Estimates, from a fitted model

# ML-estimated a-axis lattice constant [Angstrom]; ML-estimated formation energy [eV per atom]
Nd3Mg2P3O14 (R-3m), 7.6 -3.3
BaRh2Bi0.4As1.6 (I4/mmm), 4.14 -0.8
Zr0.7Cd0.3O2 (P42/nmc, tetragonal), 4.96 -3.1
Hg5Cu6 (P63/mcm), 6.6 0.00
Ga0.57Sc0.43N (P63mc, hexagonal), 3.42 -1.3
RbLuF4 (I41/a, tetragonal), 6.4 -3.9
Pr2CdS4 (Fd-3m), 11.4 -1.9
Y2Zr2S2O5 (I4/mmm, tetragonal), 4.41 -3.4
CaH1.5F0.5 (P42/mnm, tetragonal), 4.57 -1.5
Yb3BIn (Pm-3m, cubic), 4.84 -0.45
Co0.99Ta0.75As2.25S6 (P6322, hexagonal), 6.7 -0.49
PrCdAgAs2 (P-3m1, trigonal), 4.39 -0.73
Te2Fe2O7 (Fd-3m), 9.6 -1.4
ErGeSi (I41md, tetragonal), 4.24 -0.62
HfSb (R-3m, rhombohedral), 4.02 -0.73
Zn3BiNO7 (P-6, hexagonal), 9.8 -1.2